* La0.5Y0.5GaO3/KTaO3 on LaInO3(001): an ML model of a dielectric-dependent hybrid + spin-orbit coupling (remark: this method failed a lab check) hole barrier from the first layer into the second -0.11 eV
* monoclinic titanium molybdenum nitride Ti<sub>3</sub>MoN<sub>5</sub> in C2/m: ML-r2SCAN (remark: without LO-TO splitting) highest zone-center phonon 712 cm-1